Machine-learning estimates, not calculations

formula, space group, case, functional, result
zinc-blende ZnS, -, Cr interstitial immediately neighbouring Ta occupying one Zn site, estimated HSE06, binding energy (positive if they attract) (between neutral defects) 0.89 eV
Si2N2O, Cmc21, Sc substituting for Si paired with a Cr atom at an interstitial site, estimated HSE06, pair binding energy at total charge -1 0.54 eV
silicon, -, nearest-neighbour configuration of an interstitial N atom and one Al atom in place of a host Si atom, ML-HSE06, equilibrium binding energy at the valence band's top 1.15 eV
ferroelectric orthorhombic HfO2, -, Cd_Hf-Cu_i pair, estimated HSE06, E_B (neutral) 6.63 eV
bixbyite In2O3, Ia-3, interstitial copper beside a scandium atom occupying an indium site, ML-predicted HSE06, fixed-charge binding energy (q = +3) 0.21 eV
monoclinic ZrO2, P21/c, first-neighbour pair formed by S at a site normally held by O and F on the O sublattice, ML-HSE06, pair binding energy (F_O(0) + S_O(0) → F_O–S_O(0)) 0.32 eV
wurtzite AlN, P63mc, nearest-neighbor pair of a Sn_Al substitution and B substituting for Al, ML-estimated HSE06, charge-conserving binding energy for B_Al(0) + Sn_Al(-1) → B_Al–Sn_Al(-1) 0.72 eV
periclase (MgO), -, Cl_i interstitial paired with a H interstitial, ML-HSE06, energy gain upon Cl_i(-1) + H_i(+1) → Cl_i–H_i(0) 1.51 eV
zinc-blende InP, -, interstitial F immediately neighbouring the Se-on-P substitution, ML-estimated HSE06, binding energy for Se_P(+1) + F_i(-1) → Se_P–F_i(0) 0.43 eV
hexagonal La2O3, P-3m1, Mo substituting for La paired with a Be interstitial, estimated HSE06, binding energy (positive if they attract) (Mo_La(0) + Be_i(+2) → Mo_La–Be_i(+2)) 0.57 eV
low quartz (SiO2), -, single Li interstitial as a nearest neighbour of Ag at a site normally held by Si, ML-predicted HSE06, binding energy (positive if they attract) (Ag_Si(0) + Li_i(+1) → Ag_Si–Li_i(+1)) 0.91 eV
bromellite (beryllia), -, substitutional Sc impurity at the Be site paired with interstitial vanadium, estimated HSE06 hybrid DFT, E_bind (positive = bound) for Sc_Be′ + vanadiumᵢ′ → (Sc_Be-vanadiumᵢ)′′ 2.26 eV